Machine-learning estimates, not calculations

{"formula": "ZnSe", "sg": "F-43m", "case": "0 state of As interstitial, zinc-blende", "xc": "surrogate HSE06", "rate-limiting migration barrier [eV]": 0.56}